Note: every value here is a machine-learned estimate of the named method's result; none was calculated or measured. Some random noise has been added.

The ML-DFT-r2SCAN prediction for the dopant segregation energy (positive if the dopant prefers the semiconductor interior to every interface site) of the LaS/Ge (100) interface with O at an interstitial site (remark: an idealized interface) is about -2.4 eV.
The value we adopt for the ML-DFT-HSE06 defect binding energy (pair and separate parts all uncharged, positive means bound) of 1L MoTe2 with a vacancy left by a missing Mo atom sitting right next to a single Sb atom replacing Te is about 0.6 eV.
If you need the best-site segregation energy (interface minus semiconductor interior) for a single C atom replacing Si where TiGe2 (C54) meets SiGe (100) (remark: an idealized interface), ML-DFT-r2SCAN gives about -1.03 eV.
For reference, the ML-DFT-HSE06 Eb for neutral pair from neutral constituents (positive if bound) for the complex formed by an Ag interstitial defect and an Ag interstitial defect in diamond-cubic germanium is 0.9 eV.
In this work, the segregation energy (final minus initial energy as the dopant leaves the semiconductor interior for the best interface site) for the Pd/Si (110) interface with substitutional C (remark: an idealized interface) at the ML-DFT-r2SCAN level is -1.03 eV.
The value we adopt for the ML-DFT-HSE06 complex binding energy for neutral defects (positive means attraction) of the vacancy–Ti complex (VSc–TiSc) in cubic Sc₂O₃ is 4.3 eV.
Based on ML-DFT-r2SCAN, the interfacial segregation energy (energy at the preferred interface site, taking the semiconductor interior as zero) for the Ti_i defect at the interface that Si (111) forms with PtIn2 (remark: an idealized interface) is estimated at about -1.5 eV.
Within the ML-DFT-HSE06 approximation, the interstitial detachment energy (cost of moving the added interstitial far from the cluster, all species neutral) for the defect in diamond-cubic Ge (Fd-3m) made by adding an interstitial F atom to the Se4V cluster takes the value 1.2 eV.
Density functional theory with ML-DFT-HSE06 puts the interstitial trapping energy (energy before capture minus energy after, neutral charge states throughout) for one Ta atom in an interstitial position attached to a single BeV defect in diamond cubic Si (Fd-3m) at 3.4 eV.
Estimated relaxed separation work for HfN (001) (rock salt type) covered first with S at 2/3 monolayer coverage and then with Sn (100) (remark: not checked against measurements) (ML-DFT-r2SCAN): about 0.37 J/m^2.
ML-DFT-r2SCAN segregation energy (negative when the best interface site is more stable than a site inside the semiconductor) for an interstitial Co atom at the Si (100) face beneath a layer of alpha-FeSi2 (remark: an idealized interface): about -3.00 eV.
We consider a single Al atom replacing Si at the Sc0.9Al0.1O1.5/Si (100) interface (remark: an idealized interface; a learned potential made the glass), for which the ML-DFT-r2SCAN segregation energy (energy change on moving the dopant from inside the semiconductor to its most stable interface site) is -0.7 eV.
Based on ML-DFT-r2SCAN, the film-substrate work of separation (including relaxation, with the impurity remaining on the surface where it is more stable) for the Ru (0001)/B-terminated HfB2 (0001) (aluminium diboride type) interface after the addition of 5.0e14 atoms/cm² of Cl (remark: not checked against measurements) is estimated at 0.34 J/m^2.
The ML-DFT-r2SCAN segregation energy for B at a site normally held by Si at the interface between V3Ge and Si (111) (remark: an idealized interface) is about -1.33 eV.
Result for one Cr atom in an interstitial position at the plane of contact between TiSi (FeB type) and Ge (110) (remark: an idealized interface), ML-DFT-r2SCAN level, segregation energy (negative when the best interface site is more stable than a site inside the semiconductor): -2.8 eV.
Q: What is the ML-DFT-HSE06 binding energy E_b for neutral defects (energy cost of separating the pair) for indium on a lattice site paired with sodium in an interstitial position in Ge (germanium)? A: about 1.05 eV.
System: a W vacancy next to an interstitial Ru atom in 2H-WS2 (P63/mmc, #194); functional: ML-DFT-HSE06; E_b for neutral pair from neutral constituents (positive if bound): about 4.69 eV.
